Machine-learning estimates, not calculations

h-boron nitride (P63/mmc), Ge on the B site neighboring a vacancy on the N sublattice by ML-estimated hybrid DFT (HSE06) -> pairing energy for Ge(B)^- + V(N)^0 → (Ge(B)–V(N))^- (positive = bound) 4.25 eV
c-elemental silicon, substitutional As neighboring a Cr interstitial defect by surrogate hybrid DFT (HSE06) -> pairing energy for As(Si)^+ + Cr(i)^0 → (As(Si)–Cr(i))^+ (positive = bound) 0.11 eV
wurtzite GaN (P63mc), vacancy of N next to interstitial F by ML-estimated hybrid DFT (HSE06) -> pairing energy for V(N)^+ + F(i)^- → (V(N)–F(i))^0 (positive = bound) 1.72 eV
monoclinic gallium sesquioxide, Ga self-interstitial neighboring the Ga self-interstitial by ML-hybrid DFT (HSE06) -> pairing energy for E_F at midgap (positive = bound) -2.08 eV